cubic Y4C3 [I-43d]
functional: ML-r²SCAN
strongest infrared line: 248 cm-1